compound; space group; case; theory; remark; result
rock salt-type TaC (001) covered by Ag (111); -; -; ML-r2SCAN+rVV10; this method failed a lab check; work of separation 1.69 J/m²
Ca4Ni2SbAs4; P2_1/m; -; ML-r2SCAN meta-GGA; -; formation energy -0.98 eV per atom
AgPd3Pb2Se5; P6/mmm; -; ML-HSE06 hybrid DFT; -; predicted band gap 0.00 eV
CaPd2F8; C2/m; -; ML-r2SCAN meta-GGA; -; hole mass 4.6 m_e
La4GeAsTe2; R-3m; -; ML-r2SCAN meta-GGA; -; shear modulus 34.9 GPa
Fd-3m C (100) with a Pm-3m HoTl (110) overlayer, fit 3; -; -; ML-r2SCAN+rVV10 with HSE06 band edges; "this method failed a lab check; 4f levels left out"; electron barrier 4.36 eV
Cu(CO)(HSeO4); P-1; (1-10) surface plane; ML-r2SCAN+rVV10; -; ionization potential 6.50 eV
R-3m Ca2PI (10-14)/I-42d ZnSnAs2 (100) heterojunction; -; -; ML-r2SCAN+rVV10 with HSE06 band edges; -; valence offset (film less substrate) -0.64 eV
ZnTe; P6_422; Br incorporated on the Te sublattice; an ML model of the study of a defect (r2SCAN+rVV10, against HSE06's band edges); further charges may be stable; defect's formation energy in mid-gap, under the growth that favours it 0.56 eV
LiBiMo2O8; P-42c; -; ML-HSE06 hybrid DFT; -; predicted band gap 3.98 eV
amorphous La0.37Al0.32Zr0.31O1.655; -; -; ML-r2SCAN+rVV10; a learned potential made the glass; Young's modulus 106 GPa
amorphous Al70Hf30 oxynitride with 31% N; -; -; ML-r2SCAN+rVV10; a learned potential made the glass; formation energy -2.73 eV/atom
AcOF; P4/nmm; antisite O on the F sublattice; ML-DD-RSH-CAM; further charges may be stable; transition level above valence band (+1/0) 1.19 eV
Ca2SiO4; P2_1/c; Mn incorporated on the Ca sublattice; ML-r2SCAN with HSE06 band edges; further charges may be stable; transition level above valence band (+1/0) 2.03 eV
amorphous As12Sb11Se77; -; -; ML-HSE06 hybrid DFT; a learned potential made the glass; predicted gap without tail states 1.82 eV
AlVSiBO6; C2; -; ML-r2SCAN+U; -; bulk modulus 200 GPa